Estimates for ideal, clean interfaces

At the ML-r²SCAN+rVV10 level, Cu(001)/Ti-terminated Ti<sub>2</sub>SC(0001) (remark: this method has passed no lab check, and failed one on pairs that react) shows a reversible work per unit area to separate the interface into two free surfaces of 3.94 J m-2. According to ML-r²SCAN+rVV10, a film of tetragonal CuMnAs(100) on trigonal Li<sub>2</sub>CeP<sub>2</sub>(10-11) (remark: this method failed a lab check: work of separation) has a work per unit area to separate the interface into two free surfaces of 1.15 J m-2. According to ML-r²SCAN+rVV10, a film of rhombohedral Ag<sub>3</sub>AsSe<sub>3</sub>(11-20) on orthorhombic Sr<sub>2</sub>PdO<sub>3</sub>(001) has a work per unit area to separate the interface into two free surfaces of 0.6 J m-2. At the ML-r²SCAN+rVV10 level, a film of hexagonal AlB<sub>2</sub>(0001) on orthorhombic BaI<sub>2</sub>(100) (remark: this method failed a lab check: work of separation) shows a work per unit area to separate the interface into two free surfaces of 0.32 J m-2. At the ML-r²SCAN+rVV10 level, La(001) on LaPO4(010) (monazite structure) (remark: this method failed a lab check: a work of adhesion's change between two substrates) shows a reversible work per unit area to separate the interface into two free surfaces of 0.82 J m-2. According to ML-r²SCAN+rVV10, a film of tetragonal Mo<sub>3</sub>B<sub>2</sub>(100) on cubic CsAu(110) (remark: this method failed a lab check: work of separation) has a work per unit area to separate the interface into two free surfaces of 1.45 J m-2. At the ML-r²SCAN+rVV10 level, a film of hexagonal NbB<sub>2</sub>(0001) on trigonal TiTe<sub>2</sub>(0001) shows a work per unit area to separate the interface into two free surfaces of 1.96 J m-2. At the ML-r²SCAN+rVV10 level, Pm-3m PdCu3(110) on Pnnm CuSe2(001) shows a work per unit area to separate the interface into two free surfaces of 2.12 J m-2. According to ML-r²SCAN+rVV10, I-42m Ag2ZnSnS4(110) on I4/mmm Sr2ZnN2(110) has a work per unit area to separate the interface into two free surfaces of 0.95 J m-2. At the ML-r²SCAN+rVV10 level, a film of tetragonal Ta<sub>2</sub>Ni(110) on fluorite-type NiSi<sub>2</sub>(111) shows a work per unit area to separate the interface into two free surfaces of 4.47 J m-2. According to ML-r²SCAN+rVV10, a film of fcc Pb(100) on orthorhombic W<sub>2</sub>C(101) has a work per unit area to separate the interface into two free surfaces of 2.44 J m-2. At the ML-r²SCAN+rVV10 level, P3121 BaZnO2(10-10) on R3m InSe(0001) shows a work per unit area to separate the interface into two free surfaces of 0.4 J m-2.